ML estimates.

Formula	Symmetry	Case	Method	Remark	Result
PS3Sc8Te3	R-3m	-	ML-r2SCAN	-	K_0 79 GPa
CaSe4Y2	P2/m	-	ML-r2SCAN+rVV10	-	m_h 0.73 m_0
tetragonal Ba2PbO4(110)/tetragonal Ga2AsP(001) [zincblende (100)]	-	-	ML-r2SCAN+rVV10 with HSE06 band edges	-	valence band offset E_v(Ba2PbO4) − E_v(Ga2AsP) -2.00 eV
Si(110) contacted by ErAu2	-	-	ML-r2SCAN with HSE06 band edges	this method failed a lab check; 4f levels left out	Schottky barrier to the conduction band 0.53 eV
GaSb(110) contacted by Sr	-	-	ML-r2SCAN with HSE06 band edges	this method failed a lab check	Schottky barrier to the conduction band 0.29 eV
CaRu2Si2	Fddd	-	ML-r2SCAN	-	ħω_p 1.64 eV
Ga2AlAs3	I-4m2	interstitial Ga, in the growth that favours it most	ML-r2SCAN+rVV10 with HSE06 band edges	further charges may be stable	formation energy with the Fermi level at midgap 2.89 eV
AlGaTe3	Cc	-	ML-r2SCAN	-	conduction-band effective mass 0.37 m_0
Bi2OS2	C2	-	ML-r2SCAN	-	shear modulus G 16.0 GPa
CuNiO4V	C2221	-	ML-r2SCAN+U	-	shear modulus G 38.9 GPa
C7Cl10O7PSZr	P-1	-	ML-HSE06	-	estimated E_gap 3.50 eV
Br4CaLiNa	Pnma	-	ML-r2SCAN+rVV10	-	E_form -1.99 eV/atom